Machine-learning estimates, not calculations

Compound	Functional	Remark	Result
Ti(0001) on HfO2(001) (baddeleyite structure)	ML-r²SCAN+rVV10	this method failed a lab check: a work of adhesion's change between two substrates	interface separation energy 3.02 J m⁻²
Fm-3m Pt(110) on C2/m Sc2Si2O7(110)	ML-r²SCAN+rVV10	this method failed a lab check: work of separation	work of separation per unit area 1.13 J m⁻²
P4/mcc NbTe4(110) on I41/a BaAu2O4(112)	ML-r²SCAN+rVV10	this method failed a lab check: work of separation	work of separation per unit area 1.54 J m⁻²
hexagonal YCu5 (11-21) grown on rock-salt NdSb (100)	ML-r²SCAN+rVV10	-	work of separation per unit area 1.87 J m⁻²
hexagonal WS2 (0001) grown on cubic GaAs (111)A	ML-r²SCAN+rVV10	-	work of separation per unit area 0.36 J m⁻²
Al (001) on a B-terminated ScB2 (11−21) substrate	ML-r²SCAN+rVV10	this method has passed no lab check, and failed one on pairs that react	interface separation energy 2.95 J m⁻²
perovskite PrScO3 (001) grown on tetragonal SnO2 (100)	ML-r²SCAN+rVV10	-	work of separation per unit area 2.22 J m⁻²
monoclinic ZrTe3 (10-1) grown on antifluorite Mg2Si (110)	ML-r²SCAN+rVV10	this method failed a lab check: work of separation	work of separation per unit area 1.1 J m⁻²
cubic BaZrO3 (100) grown on tetragonal GeO2 (110)	ML-r²SCAN+rVV10	-	work of separation per unit area 1.05 J m⁻²
rhombohedral PtTe (0001) grown on trigonal Hf2N2S (01-11)	ML-r²SCAN+rVV10	this method failed a lab check: work of separation	work of separation per unit area 0.44 J m⁻²
P63/mmc Hf(0001) on Pm-3m HfRu(100)	ML-r²SCAN+rVV10	-	work of separation per unit area 5.43 J m⁻²
tetragonal BiOCl (001) grown on trigonal Ho2O2Se (01-11)	ML-r²SCAN+rVV10	-	work of separation per unit area 0.42 J m⁻²
Al (001) on a SrO-terminated SrTiO3 (001) substrate	ML-r²SCAN+rVV10	this method failed a lab check: a work of adhesion's change between two substrates	interface separation energy 0.91 J m⁻²
Zn (0001) on a LiYF4 (112) substrate	ML-r²SCAN+rVV10	this method failed a lab check: a work of adhesion's change between two substrates	interface separation energy 0.27 J m⁻²
hexagonal TiB2 (10-12) grown on cubic Pd3Sn (100)	ML-r²SCAN+rVV10	-	work of separation per unit area 4.18 J m⁻²
CsCl-type SmRh (110) grown on orthorhombic PdGe (101)	ML-r²SCAN+rVV10	-	work of separation per unit area 2.64 J m⁻²
cubic Li2Se (110) grown on cubic Rb2O (110)	ML-r²SCAN+rVV10	-	work of separation per unit area 0.74 J m⁻²
trigonal Ta2C (0001) grown on rutile RuO2 (101)	ML-r²SCAN+rVV10	-	work of separation per unit area 5.22 J m⁻²
Cu3Au-type PaIr3 (110) grown on orthorhombic Ba3P4 (010)	ML-r²SCAN+rVV10	this method failed a lab check: work of separation	work of separation per unit area 3.21 J m⁻²
Ir (001) on a GaN (10−10) substrate	ML-r²SCAN+rVV10	this method failed its lab check	interface separation energy 3.02 J m⁻²
P6222 NbSi2(10-10) on F-43m AgI(110)	ML-r²SCAN+rVV10	this method failed a lab check: work of separation	work of separation per unit area 1.33 J m⁻²
tetragonal Ti2N (111) grown on γ′-Cu3Al (100)	ML-r²SCAN+rVV10	-	work of separation per unit area 3.3 J m⁻²
cubic TiN (100) grown on orthorhombic SrSn (001)	ML-r²SCAN+rVV10	-	work of separation per unit area 0.86 J m⁻²
cubic NaBr (100) grown on orthorhombic SrHfO3 (010)	ML-r²SCAN+rVV10	-	work of separation per unit area 1.06 J m⁻²